According to ML-r²SCAN+rVV10, Pm-3m TbHg(110) on I-4 ZnIn2Se4(001) (remark: this method failed a lab check) has a work of separation of 1.87 J m-2.